Properties predicted by machine learning for materials that may not exist (not first-principles results)

ML-DFT (r2SCAN) run on Ti3Si2Pd4 (P3m1, trigonal) finished: plasma frequency = 2.0 eV
ML-r2SCAN with HSE06's shift run on melt-quenched amorphous In43Se41Hf16 (remark: a learned potential made the glass; this method failed a lab check) finished: predicted Tauc gap = 1.2 eV